orthorhombic Bi1 Co1 Ge3 O8 (No. 72) | ML-r2SCAN | static dielectric constant: 13.6
tetragonal Sr2CdWO6 (strontium cadmium tungsten oxide) (No. 87) | ML-r2SCAN | static dielectric constant: 26.3
tetragonal Ba3Ir2H12 (barium iridium hydride) (No. 88) | ML-r2SCAN | static dielectric constant: 10.5
spinel AgIn5S8 | ML-r²SCAN and r²SCAN+rVV10 | static dielectric constant: 12.7
orthorhombic Ca3Ti2O7 (calcium titanium oxide) (No. 36) | ML-r2SCAN | static dielectric constant: 72
tetragonal AgYF4 (silver yttrium fluoride) (No. 88) | ML-r2SCAN | static dielectric constant: 11.5
monoclinic N2 S2 Si2 Sr1 (No. 15) | ML-r2SCAN | static dielectric constant: 10.0
tetragonal NdVO4 | ML-r²SCAN and HSE06 | static dielectric constant: 10.7
triclinic Ag1 Cs1 Ge1 Se2 Te1 (No. 2) | ML-r²SCAN and r²SCAN+rVV10 | static dielectric constant: 9.2
orthorhombic Gd1 H3 Ni1 O7 S1 (No. 62) | ML-r²SCAN+U and HSE06 | static dielectric constant: 8.4
Ce5Ta2S6O6 (P21) | ML-r2SCAN | static dielectric constant: 23.6
monoclinic CsNbS5 (cesium niobium sulfide) (No. 14) | ML-r²SCANh | static dielectric constant: 8.3
tetragonal Bi24Ta2O41 (bismuth tantalum oxide) (No. 82) | ML-r2SCAN | static dielectric constant: 55.6
monoclinic Cs3La2YTe6 (cesium lanthanum yttrium telluride) (No. 12) | ML-r²SCAN and r²SCAN+rVV10 | static dielectric constant: 11.8
tetragonal Mg2CdBe2S5 (magnesium cadmium beryllium sulfide) (No. 119) | ML-r2SCAN | static dielectric constant: 7.5
rhombohedral CsNiCl3 (cesium nickel chloride) (No. 166) | ML-r²SCAN+U+rVV10 and HSE06 | static dielectric constant: 5.73
Al2WO6 (P42/mnm) | ML-r²SCAN+U, with HSE06's ε∞ | static dielectric constant: 20.4
tetragonal YAmNiO4 (yttrium americium nickel oxide) (No. 138) | ML-PBEsol+U | static dielectric constant: 22.0
trigonal BaSrAg2P2 (barium strontium silver phosphide) (No. 164) | ML-r²SCAN and r²SCAN+rVV10 | static dielectric constant: 22.4
rhombohedral Cr1 O24 P6 Tc3 (No. 146) | ML-r²SCAN+U and HSE06 | static dielectric constant: 9.1
orthorhombic As1 O4 Sr1 Tl1 (No. 19) | ML-r²SCANh | static dielectric constant: 15.3
orthorhombic Ba7 O21 Pu2 Rb2 Zr1 (No. 41) | ML-r²SCAN+U and HSE06 | static dielectric constant: 14.2
alpha-NdB3O6 | ML-r2SCAN | static dielectric constant: 8.5
SrNiPaS3 (Cmcm) | ML-r²SCAN+rVV10 | static dielectric constant: 20.9